Surrogate-model predictions

sapphire (Al₂O₃), B–Ni defect pair (B(Al)–Niᵢ); surrogate HSE06 hybrid DFT; binding energy (energy released on pairing) for EF = Ev + Eg/2 0.98 eV